# Surrogate-model predictions for real and hypothetical materials (not simulated directly)

At the ML-r2SCAN+rVV10 level, Sn2Hg3Cs2Se8 (P-1, no. 2) shows an energy offset of the second conduction band from the first of 0.48 eV.
At the ML-r2SCAN+rVV10 level, FeSi2P4 (Pnnm, no. 58) shows an energy offset of the second conduction band from the first of 0.01 eV.
According to ML-r²SCAN, SrCa2(VO4)2 (R-3) has an energy offset of the second conduction band from the first of 0.02 eV.
At the ML-r²SCAN level, LiNbCS (R-3m) shows an energy offset of the second conduction band from the first of 1.08 eV.
According to ML-r2SCAN+rVV10, C4H7BrINS2 (Cc, no. 9) has an energy offset of the second conduction band from the first of 0.00 eV.
At the ML-r2SCAN+rVV10 level, InI2Br (P1, no. 1) shows an energy offset of the second conduction band from the first of 0.57 eV.
According to ML-r²SCAN, Zr2Ba3GeO9 (P-3m1, no. 164) has an energy offset of the second conduction band from the first of 0.03 eV.
At the ML-r²SCAN level, CaNaBN2 (Pnma, no. 62) shows an energy offset of the second conduction band from the first of 0.63 eV.
At the ML-r²SCAN level, CsSb2P3Se5O7 (P-1, no. 2) shows an energy offset of the second conduction band from the first of 0.07 eV.
At the ML-r²SCAN level, VLi3O4 (P-43n, no. 218) shows an energy offset of the second conduction band from the first of 0.00 eV.
According to ML-r2SCAN+rVV10, Cs3Sr2H4Cl3 (Immm) has an energy offset of the second conduction band from the first of 0.19 eV.
According to ML-r2SCAN+rVV10, HgAgSI (Pmma, no. 51) has an energy offset of the second conduction band from the first of 0.60 eV.
At the ML-r2SCAN+rVV10 level, C6H8B2O4 (P-1, no. 2) shows an energy offset of the second conduction band from the first of 0.44 eV.
At the ML-r2SCAN+rVV10 level, C34H35N3O2 (P1, no. 1) shows an energy offset of the second conduction band from the first of 0.18 eV.
According to ML-r²SCAN, Nb2Li2SeS3 (P3m1, no. 156) has an energy offset of the second conduction band from the first of 0.53 eV.
At the ML-r²SCAN level, MgCuCsS2 (P2/c, no. 13) shows an energy offset of the second conduction band from the first of 0.27 eV.
At the ML-r²SCAN level, SrCs2As2O6 (C2/m, no. 12) shows an energy offset of the second conduction band from the first of 0.87 eV.
At the ML-r2SCAN+rVV10 level, CuRb3Se2 (R-3c, no. 167) shows an energy offset of the second conduction band from the first of 1.23 eV.
At the ML-r²SCAN level, Ra2LuPaO6 (Fm-3m) shows an energy offset of the second conduction band from the first of 0.19 eV.
According to ML-r2SCAN+rVV10, Bi16Be7Ca7NaRbCs18 (P1, no. 1) has an energy offset of the second conduction band from the first of 0.24 eV.
According to ML-r2SCAN+rVV10, CaSr2S3 (Immm, no. 71) has an energy offset of the second conduction band from the first of 0.77 eV.
At the ML-r2SCAN+rVV10 level, C32H32Sn2O2 (P-1, no. 2) shows an energy offset of the second conduction band from the first of 0.05 eV.
At the ML-r2SCAN+rVV10 level, Tl3Mn3Rb4I5Cl8 (C2/m, no. 12) shows an energy offset of the second conduction band from the first of 0.30 eV.
According to ML-r2SCAN+rVV10, C3H11I3InNSi (P21/c) has an energy offset of the second conduction band from the first of 0.03 eV.